Surrogate-model predictions

| Formula | Space group | System | Method | Energy lowering upon pairing, C_Te(0) + Nb_Cd(+1) → C_Te–Nb_Cd(+1) [eV] |
|---|---|---|---|---|
| zinc-blende CdTe | F-43m | C on Te's site next to Nb on Cd's site | surrogate HSE06 | 0.47 |